Q: What does ML-DFT-HSE06 give for C$_2$H$_6$KN$_4$O$_4$As (space group Fdd2, orthorhombic)?
A: The predicted energy band gap is 6.3 eV.

Task: estimate the ML-DFT-HSE06 result for AgClF (space group P2$_1$/c, monoclinic).
Answer: predicted energy band gap 1.4 eV

Task: estimate the ML-DFT-HSE06 result for InRuO$_4$ (space group Fdd2, orthorhombic).
Answer: predicted energy band gap 1.6 eV

Task: estimate the ML-DFT-HSE06 result for NaCdVO$_4$ (space group Pnma, orthorhombic).
Answer: predicted energy band gap 4.8 eV

Q: What does ML-DFT-HSE06 give for Os3Ga2Ge3 (space group P-4n2)?
A: The predicted energy band gap is 1.2 eV.

Task: estimate the ML-DFT-HSE06 result for CuCdZnBSe$_4$ (space group I$\bar{4}$, tetragonal).
Answer: predicted energy band gap 1.9 eV

Q: What does ML-DFT-HSE06 give for InNb$_2$F$_{11}$ (space group Ibam, orthorhombic)?
A: The predicted energy band gap is 3.3 eV.

Q: What does ML-DFT-HSE06 give for KBaYWO6 (space group F-43m)?
A: The predicted energy band gap is 3.9 eV.

Task: estimate the ML-DFT-HSE06 result for Rb$_3$MnBr$_5$ (space group I4/mcm, tetragonal).
Answer: predicted energy band gap 4.9 eV

Task: estimate the ML-DFT-HSE06 result for potassium sodium niobate (space group Amm2, orthorhombic).
Answer: predicted energy band gap 3.3 eV

Task: estimate the ML-HSE06+D3 result for SrHgTe$_2$ (space group I$\bar{4}$2d, tetragonal).
Answer: predicted energy band gap 1.5 eV

Task: estimate the ML-DFT-HSE06 result for CuN$_2$O$_2$F$_4$ (space group Pnnm, orthorhombic).
Answer: predicted energy band gap 3.3 eV

Task: estimate the ML-DFT-HSE06 result for Rb$_2$KBN$_2$ (space group C2/m, monoclinic).
Answer: predicted energy band gap 2.7 eV

Task: estimate the ML-DFT-HSE06 result for RbHTa2O6 (space group P-1).
Answer: predicted energy band gap 5.1 eV

Q: What does ML-DFT-HSE06 give for KPoF$_5$ (space group Pbcm, orthorhombic)?
A: The predicted energy band gap is 6.5 eV.

Task: estimate the ML-DFT-HSE06 result for BaMg2ZnGa (space group I4mm).
Answer: predicted energy band gap 0.0 eV

Task: estimate the ML-DFT-HSE06 result for Al3Re4Si3SbP (space group P4/nmm).
Answer: predicted energy band gap 0.0 eV

Task: estimate the ML-DFT-HSE06 result for YIn$_3$N$_4$ (space group P3m1, trigonal).
Answer: predicted energy band gap 1.1 eV

Task: estimate the ML-HSE06+D3 result for Ti$_6$BS$_{13}$H (space group R3, rhombohedral).
Answer: predicted energy band gap 1.1 eV

Task: estimate the ML-DFT-HSE06 result for Ga$_3$Al$_2$P$_3$S$_3$ (space group Pmm2, orthorhombic).
Answer: predicted energy band gap 2.4 eV

Q: What does ML-DFT-HSE06 give for BeCrSr2 (space group R3m)?
A: The predicted energy band gap is 0.0 eV.

Q: What does ML-DFT-HSE06 give for NiZrSnSe3 (space group Cmcm)?
A: The predicted energy band gap is 0.1 eV.

Task: estimate the ML-DFT-HSE06 result for RaTiTe3 (space group C2221).
Answer: predicted energy band gap 0.0 eV

Task: estimate the ML-DFT-HSE06 result for FeZr$_2$O$_2$(AsO$_4$) (space group I4/m, tetragonal).
Answer: predicted energy band gap 2.3 eV